Rough figures, taken from calculations and perturbed at random

Formula & Space group & Case & Method & Result \\
\hline
SiC & P63mc & Ge migration by the vacancy mechanism, 4H, on Si's site, paired with a vacancy of Si, charge -2, unpaired electrons: 2 & approximate HSE06 & migration barrier within the (0 0 1) plane 3.12 eV \\
α-quartz silicon(IV) oxide & P3221 & S interstitial migration, charge state -2 & approximate r2SCAN & migration energy along [0 0 1] 0.39 eV \\
zinc-blende gallium(III) antimonide & F-43m & Al interstitial migration, charge state +1 & approximate HSE06 & three-dimensional migration energy 1.59 eV \\
monoclinic hafnium(IV) oxide & P21/c & Ti interstitial migration, charge state +4 & approximate r2SCAN & migration energy along [1 0 1] 2.82 eV \\
rock-salt magnesium monoxide & Fm-3m & Br interstitial migration, charge state -1 & approximate HSE06 & three-dimensional migration energy 1.54 eV \\
bcc wolfram & Im-3m & migration of the Al_W–V_W pair & approximate r2SCAN & three-dimensional migration energy 1.78 eV \\
ordered crystalline indium gallium zinc oxide & P2/m & F interstitial migration, charge state -1 & approximate HSE06 & migration energy along [0 1 0] 0.91 eV \\
Ta & Im-3m & Si migration by the vacancy mechanism, bcc, on Ta's site, paired with a vacancy of Ta & approximate r2SCAN & three-dimensional migration energy 1.42 eV \\
fcc elemental rhodium & Fm-3m & F interstitial migration & approximate r2SCAN & three-dimensional migration energy 1.59 eV \\
Ga2O3 & C2/m & S migration by the interstitial mechanism, β-phase, charge 0 & approximate r2SCAN & migration energy along [0 1 0] 0.05 eV \\
rhombohedral yttrium oxide fluoride & R-3m & H interstitial migration, charge state +1 & approximate r2SCAN & migration barrier within the (0 0 1) plane 0.03 eV \\
rutile tin(IV) oxide & P42/mnm & Co interstitial migration, charge state +2, unpaired electrons: 3 & approximate r2SCAN & migration energy along [0 0 1] 0.5 eV \\